Surrogate-model predictions for known or invented materials.

1. SrGa2P2 (space group P63/mmc), P vacancy, in the growth that favours it most: ML-r2SCAN+rVV10 with HSE06 band edges (remark: further charges may be stable) formation energy at the VBM for charge state +1 2.1 eV